Output of a DFT surrogate for real and hypothetical materials (not first-principles results):

ML-r2SCAN+rVV10 gives amorphous (ZrO2)0.38(SrO)0.36(TiO2)0.26 (remark: a learned potential made the glass) a mass density of 4.63 g cm⁻³.